Neural-network predictions for possibly hypothetical materials.

With ML-r2SCAN+rVV10 with HSE06 band edges, we obtain for PtSe2 (0001) (P-3m1) deposited on Ba2Bi2O5 (011) (P2_1/c) (remark: this method failed a lab check) a hole barrier height of 0.51 eV.
With ML-r2SCAN meta-GGA, we obtain for GaBa6P2Se3 (C2/m) a color coordinate L* of 53.7.
With ML-r2SCAN meta-GGA, we obtain for Mg5As2S (I4/mcm) an E-modulus of 75 GPa.
Calculations on intermetallic CaRhZn2 (Cmcm) with ML-r2SCAN meta-GGA yield a hyperbolic bandwidth of 0.000 eV.